# Machine-learning estimates for known or invented materials (not calculations)

1L-PdS2 on an arsenic(0001) electrode by ML-r2SCAN+rVV10 => work of separation without relaxation 0.28 J m-2
1L-BiOBr on a copper(100) electrode by ML-r2SCAN+rVV10 => work of separation without relaxation 0.50 J m-2
1L-ZrSe2 on a silver(110) electrode by ML-r2SCAN+rVV10 => work of separation without relaxation 0.89 J m-2
1L-Sb2Te3 on a ruthenium(10-10) electrode by ML-r2SCAN+rVV10 => work of separation without relaxation 3.45 J m-2
1L-WS2 on a silver(111) electrode by ML-r2SCAN+rVV10 => work of separation without relaxation 0.63 J m-2
monolayer PbI2 on PtTe2 by ML-r2SCAN+rVV10 => work of separation without relaxation 0.19 J m-2
1L-SnS on a gallium(010) electrode by ML-r2SCAN+rVV10 => work of separation without relaxation 0.96 J m-2
1L-α-In2Se3 (octahedral indium down) on a hafnium ditelluride electrode by ML-r2SCAN+rVV10 => work of separation without relaxation 0.29 J m-2
1L-HfSe2 on a thallium(10-10) electrode by ML-r2SCAN+rVV10 => work of separation without relaxation 0.48 J m-2
1L-HfS2 on a molybdenum(100) electrode by ML-r2SCAN+rVV10 => work of separation without relaxation 2.70 J m-2
1L-GaTe on an yttrium(0001) electrode by ML-r2SCAN+rVV10 => work of separation without relaxation 3.02 J m-2
1L-α-In2Se3 (tetrahedral indium down) on a silver(100) electrode by ML-r2SCAN+rVV10 => work of separation without relaxation 0.56 J m-2